Surrogate-model predictions

## zinc-blende CdTe, -1 state of C on interstitial sites
ML-estimated r2SCAN results
migration barrier: 0.73 eV

## wurtzite AlN, C substituting for N adjacent to one O atom in an interstitial position
ML-HSE06 results
binding energy for C_N(+1) + O_i(0) → C_N–O_i(+1): 2.01 eV

## alpha-quartz SiO2 (space group P3221), first-neighbour pair formed by Te occupying one O site and As occupying one Si site
ML-predicted HSE06 results
complex binding energy for total charge +2: -0.15 eV

## zinc-blende GaP, complex of C replacing a P atom and S replacing a P atom
ML-estimated HSE06 results
binding energy when E_F lies at the valence band's top: 0.38 eV

## diamond cubic Si (space group Fd-3m), copper atom at an interstitial site next to interstitial nickel
estimated HSE06 results
remark: shallow levels aren't counted
thermodynamic +1/0 level above the valence band: 0.97 eV

## monoclinic HfO2 (space group P21/c), Nb on Hf's site next to Si on O's site
ML-HSE06 results
remark: shallow levels aren't counted
energy of the +1/-1 transition above the valence band top: 3.02 eV

## zinc-blende AlAs, Fe substituting for Al next to interstitial Na
estimated HSE06 results
binding energy, neutral complex from neutral partners: 1.7 eV

## zinc-blende GaAs (space group F-43m), single Fe interstitial paired with one N atom in place of a host As atom at nearest-neighbour distance
ML-estimated HSE06 results
binding energy of the complex formed via N_As(0) + Fe_i(+1) → N_As–Fe_i(+1): 0.12 eV

## Y3Al5O12, Ga atom at an interstitial site in charge state +3, garnet
ML-predicted r2SCAN results
energy barrier for diffusion (excluding formation): 0.86 eV

## α-Al2O3, single Ga atom replacing Al as a nearest neighbour of substitutional Sc on the Al site
estimated HSE06 results
binding energy at E_F = mid-gap: 0.04 eV

## fluorite CaF2, N-on-F substitution as a nearest neighbour of the P_Ca substitutional defect
ML-predicted HSE06 results
remark: shallow levels aren't counted
transition level below conduction band (+5/+4): 8 eV

## baddeleyite (ZrO2), Li on Zr's site next to a vacancy of Zr
surrogate HSE06 results
remark: shallow levels aren't counted
transition level for 0/-1 relative to the VBM: 1.03 eV